In place of calculations or measurements, all entries below give a machine-learned model's estimate of what the named method would yield. Some random noise has been added.

Note that the estimated hybrid DFT (HSE06) binding energy of the complex (energy released on pairing) for neutral pair from neutral constituents for the sulfur-antimony pair (S_i–Sb_Ge) in germanium (Ge) is 0.8 eV.
Estimated hybrid DFT (HSE06) | the vacancy-centred BNV cluster in diamond cubic elemental silicon (No. 227) | overall cluster binding energy (all species neutral, positive when more stable than the fully separated parts) | 2.83 eV
For the binding energy (positive if they attract) (between neutral defects) of H on Ge's site next to interstitial Cu in zinc-blende SiGe (F-43m, an ordered alloy), estimated hybrid DFT (HSE06) yields 2.94 eV.
For a single SC3V defect in diamond-cubic Ge (Fd-3m), estimated hybrid DFT (HSE06) gives the overall cluster binding energy (all species neutral, positive when more stable than the fully separated parts) as 3.2 eV.
If you need the trapping energy (energy released when the neutral cluster binds one more neutral interstitial) for the defect in diamond-cubic Ge (Fd-3m) made by adding one platinum atom in an interstitial position to the Zn3V cluster, estimated hybrid DFT (HSE06) gives about 2.8 eV.
Note on the complex formed by O replacing Si and Li replacing Ge in zinc-blende GeSi (an ordered alloy): pair binding energy (neutral defects, energy released on pairing) with estimated hybrid DFT (HSE06) is about 3.3 eV.
In this work, the stepwise interstitial binding energy for zinc at an interstitial site bound to the Bi3V cluster in diamond cubic silicon (remark: all defects neutral) at the estimated hybrid DFT (HSE06) level is 2.6 eV.
Question: For an interstitial copper atom attached to a monovacancy with three Al substituted in its first shell in Si, what is the interstitial binding energy (relative to the existing neutral cluster and a distant neutral interstitial, positive if bound) in estimated hybrid DFT (HSE06)? Answer: 2.5 eV.
The estimated hybrid DFT (HSE06) data give the binding energy of the added interstitial for the vanadium interstitial bound to a cluster of three P substituted next to a vacancy in α-germanium (remark: all defects neutral) as 3.24 eV.
The estimated hybrid DFT (HSE06) prediction for the pair binding energy (neutral pair from neutral constituents, positive means attraction) of Cd on Si's site next to Ta on Ge's site in zinc-blende SiGe (F-43m, an ordered alloy) is about 1.1 eV.
The binding energy (neutral defects, positive means attraction) that estimated hybrid DFT (HSE06) assigns to the Zr_Ge–O_i center in zinc-blende GeSi (modeled as an ordered alloy) is 2.2 eV.
Entry for Li on Si's site next to Ni on Ge's site in zinc-blende SiGe (F-43m, an ordered alloy): estimated hybrid DFT (HSE06) pair binding energy for neutral defects (> 0 is attractive) = about 1.1 eV.
Property: binding energy E$_{b}$ (positive means attraction) for neutral defects; system: Na on Si's site next to interstitial Na in zinc-blende SiGe (F-43m, an ordered alloy); estimated hybrid DFT (HSE06) value: 2.2 eV.
Using estimated hybrid DFT (HSE06), we find that the binding energy (positive if they attract) (between neutral defects) for the C_Ge–Re_Ge center in diamond-cubic Ge is 0.77 eV.
Next is In_Si–Cl_Si in Si, where estimated hybrid DFT (HSE06) puts the binding energy (positive if they attract) (between neutral defects) at 2.41 eV.
